formula	symmetry	functional	elastic constant (C44) [GPa]
MnGa2Al6	P-62m, #189	ML-r²SCAN	33.6